| Crystal | Space group | System | Functional | Remark | Result |
|---|---|---|---|---|---|
| body-centered cubic Nb | - | single aluminum impurity atom | ML-r²SCAN | - | heat of solution from its element -0.75 eV |
| intermetallic NiCuZn₆ | I4/mmm | (110) surface | ML-r²SCAN | - | work function 4.58 eV |
| Ti2NbO5N | I41md | (211) surface | ML-r²SCAN | - | ionization energy 6.80 eV |
| Ta(110) on WSi2(110) (molybdenum disilicide structure) | - | - | ML-r2SCAN+rVV10 | this method failed a lab check | work of separation 4.99 J/m² |